The (100) face of C8H9ClO2 [Pnma] was studied in ML-DFT (r2SCAN), where its ionization potential equals 5.6 eV. Within ML-r2SCAN+rVV10 with HSE06 band edges, a film of Ir(111) on BaO-terminated BaSnO3(001) (cubic perovskite type) is found to have an electron barrier of 0.3 eV. amorphous In72Sn20Zn5Mo3 oxide was studied in ML-DFT (r2SCAN) (remark: a learned potential made the glass), where its static dielectric constant equals 16. Within an ML model of a dielectric-dependent hybrid + SOC, BiAlO3/SrSnO3 on LaAlO3(001) (remark: this method failed a lab check) is found to have a hole barrier from the first layer into the second of 1.6 eV.